{"formula": "Sr₇HfN₆", "sg": "Pbcn, #60", "xc": "ML-r²SCAN", "hole mass [m_e]": 6.8}
{"formula": "RbMoF4", "sg": "Pm", "xc": "ML-r2SCAN+U", "hole mass [m_e]": 9.8}
{"formula": "Sn₂ZnO₃", "sg": "C2/m, #12", "xc": "ML-r2SCAN, averaged at 300 K, over all directions", "mean hole mass [mₑ]": 0.78}
{"formula": "C₁₆H₁₂BeClO₂S", "sg": "P1̄, #2", "xc": "ML-r2SCAN+rVV10", "hole mass [m_e]": 7.0}
{"formula": "Cs₃TlY₂O₆", "sg": "C2/m, #12", "xc": "ML-r²SCAN", "hole mass [m_e]": 2.73}
{"formula": "Tl₂InBTe₄", "sg": "I4̄2m, #121", "xc": "ML-r2SCAN+rVV10", "hole mass [m_e]": 0.49}
{"formula": "Cu3Pt2Se6O21", "sg": "P-6", "xc": "ML-r²SCAN", "hole mass [m_e]": 15.4}
{"formula": "NH₄CsMnP₂O₇·3H₂O", "sg": "Cc, #9", "xc": "ML-r2SCAN+U", "hole mass [m_e]": 28.1}
{"formula": "BaAuGaSe3", "sg": "P-1", "xc": "ML-r²SCAN", "hole mass [m_e]": 0.80}
{"formula": "C₄H₃P₃O", "sg": "Pna2₁, #33", "xc": "ML-r2SCAN+rVV10", "hole mass [m_e]": 3.18}
{"formula": "Ba₃SmSb₃", "sg": "Cc, #9", "xc": "ML-r2SCAN+rVV10", "hole mass [m_e]": 0.51}
{"formula": "GdMo₅O₈", "sg": "P2₁/c, #14", "xc": "ML-r2SCAN+U", "hole mass [m_e]": 4.4}
{"formula": "Hg₂MnHfO₆", "sg": "Fm3̄m, #225", "xc": "ML-r2SCAN+U", "hole mass [m_e]": 1.95}
{"formula": "Sn₃Bi₃BO₁₂", "sg": "Cm, #8", "xc": "ML-r²SCAN", "hole mass [m_e]": 3.7}
{"formula": "Na₆W₆S₁₉(SeS₃)₂", "sg": "C2, #5", "xc": "ML-r²SCAN", "hole mass [m_e]": 5.3}
{"formula": "KCeAgSe3", "sg": "Cmcm", "xc": "ML-r2SCAN+rVV10", "hole mass [m_e]": 1.73}
{"formula": "CaZrPa₂O₈", "sg": "P3̄m1, #164", "xc": "ML-r²SCAN", "hole mass [m_e]": 1.51}
{"formula": "CsAg₂SbCl₆", "sg": "R3, #146", "xc": "ML-r2SCAN+rVV10", "hole mass [m_e]": 1.69}
{"formula": "C₇H₂BrCl₂N", "sg": "P2₁/c, #14", "xc": "ML-r2SCAN+rVV10", "hole mass [m_e]": 5.0}
{"formula": "B4H5S", "sg": "Pnma", "xc": "ML-r2SCAN+rVV10", "hole mass [m_e]": 4.0}
{"formula": "RbPa3O8", "sg": "P-3m1", "xc": "ML-r2SCAN+rVV10, averaged at 300 K", "mean hole mass [mₑ]": 2.07}
{"formula": "WZnMn2O6", "sg": "Cmc21", "xc": "ML-r2SCAN+U", "hole mass [m_e]": 7.0}
{"formula": "Ba₃ZrSi₂MoO₁₂", "sg": "P2₁/c, #14", "xc": "ML-r²SCAN", "hole mass [m_e]": 8.2}
{"formula": "Ti₂SnO₄", "sg": "P2₁/c, #14", "xc": "ML-r2SCAN+U", "hole mass [m_e]": 1.17}
{"formula": "HAlFCl₃", "sg": "P1, #1", "xc": "ML-r2SCAN+rVV10", "hole mass [m_e]": 4.5}
{"formula": "ScPSe4", "sg": "P-1", "xc": "ML-r2SCAN+rVV10", "hole mass [m_e]": 1.42}
{"formula": "FeVSiO₅", "sg": "P4₁22, #91", "xc": "ML-r2SCAN+U", "hole mass [m_e]": 10.9}
{"formula": "MgFe₃Ge₂PdSe₇S₃", "sg": "P1̄, #2", "xc": "ML-HSE06 with spin-orbit coupling where it matters, averaged at 300 K, over all directions", "mean hole mass in HSE06 [mₑ]": 3.7}
{"formula": "CdZnS₂", "sg": "Cm, #8", "xc": "ML-r2SCAN+rVV10", "hole mass [m_e]": 0.82}
{"formula": "La2Tl2P4Se9O3", "sg": "P21/m", "xc": "ML-r2SCAN+rVV10", "hole mass [m_e]": 1.30}
{"formula": "Li₃PO₄", "sg": "I4̄2m, #121", "xc": "ML-r²SCAN", "hole mass [m_e]": 4.5}
{"formula": "NpSn₂Br₈", "sg": "P1, #1", "xc": "ML-r2SCAN+rVV10", "hole mass [m_e]": 2.04}